Estimated by a model fitted to DFT

At the surrogate r²SCAN+rVV10 level, the TbTe(100)/Ba<sub>2</sub>Nb<sub>5</sub>O<sub>9</sub>(001) interface shows an interface separation energy of 1.65 J/m^2.
According to surrogate r²SCAN+rVV10, Pt(111) on TaB(111) (CrB structure) (remark: this method has passed no lab check, and failed one on pairs that react) has a work of interfacial separation per unit area of 4.97 J/m^2.
At the surrogate r²SCAN+rVV10 level, Fd-3m LaRu2(100) on P6/mmm TiB2(10-12) shows an interface separation energy of 4.31 J/m^2.
According to surrogate r²SCAN+rVV10, the tetragonal YSi<sub>2</sub>(001)/HfMo<sub>2</sub>(111) interface has an interface separation energy of 4.51 J/m^2.
According to surrogate r²SCAN+rVV10, the LuS(100)/NaTmS<sub>2</sub>(10-14) interface (remark: this method failed a lab check: work of separation) has an interface separation energy of 1.04 J/m^2.
At the surrogate r²SCAN+rVV10 level, the Hf<sub>5</sub>Ge<sub>3</sub>(0001)/Hf<sub>5</sub>Si<sub>3</sub>(0001) interface shows an interface separation energy of 4.56 J/m^2.
According to surrogate r²SCAN+rVV10, P63/mmc MoTe2(0001) on Fm-3m HfO2(110) has an interface separation energy of 0.44 J/m^2.
According to surrogate r²SCAN+rVV10, the NbAu<sub>2</sub>(11-20)/SrO(100) interface (remark: this method failed a lab check: work of separation) has an interface separation energy of 1.36 J/m^2.